Surrogate-model predictions

MgO (magnesium oxide), Zn$_\text{Mg}$–V$_\text{O}$ pair by surrogate HSE → complex binding energy (Zn$_\text{Mg}^{0}$ + V$_\text{O}^{+}$ → (Zn$_\text{Mg}$–V$_\text{O}$)$^{+}$, isolated defects minus complex) 0.43 eV